Estimated by a model fitted to DFT

P4/mmm CuAu(001) on P63/mmc Lu(10-10)
functional: ML-predicted r2SCAN+rVV10
work of interfacial separation: 3.89 J m⁻²

R-3 BaSnF6(01-12)/Cmcm SnSe(111) interface
functional: ML-predicted r2SCAN+rVV10
work of interfacial separation: 0.31 J m⁻²

P63/mmc Co(10-10) on C2/m Pt3Si(110)
functional: ML-predicted r2SCAN+rVV10
work of interfacial separation: 3.89 J m⁻²

I4/mcm W2B(101)/Pm-3m TbHg(100) interface
functional: ML-predicted r2SCAN+rVV10
work of interfacial separation: 3.83 J m⁻²

MoC(10−11) (tungsten carbide structure)/Hf(0001) interface
functional: ML-predicted r2SCAN+rVV10
remark: this method has passed no lab check, and failed one on pairs that react
work of separation (WoS): 4.57 J m⁻²

I4/mmm In(101)/Pnma Sb2Se3(100) interface
functional: ML-predicted r2SCAN+rVV10
remark: this method failed a lab check: work of separation
work of interfacial separation: 0.37 J m⁻²

Pm-3m Ca3SnO(110) on F-43m LiAlSi(110)
functional: ML-predicted r2SCAN+rVV10
work of interfacial separation: 0.96 J m⁻²

P4/nmm BaHI(001) on R-3c LaAlO3(01-12)
functional: ML-predicted r2SCAN+rVV10
work of interfacial separation: 0.26 J m⁻²

Pm-3m SrTl(110)/Fm-3m Ag(111) interface
functional: ML-predicted r2SCAN+rVV10
work of interfacial separation: 1.64 J m⁻²

Pm-3m LuMg(100)/Ibam SiSe2(010) interface
functional: ML-predicted r2SCAN+rVV10
remark: this method failed a lab check: work of separation
work of interfacial separation: 2.79 J m⁻²

Pm-3m KZnF3(100) on F-43m GaAs(100)
functional: ML-predicted r2SCAN+rVV10
work of interfacial separation: 0.86 J m⁻²

I4/mmm MoSi2(001)/P6_222 NbSi2(10-10) interface
functional: ML-predicted r2SCAN+rVV10
work of interfacial separation: 3.17 J m⁻²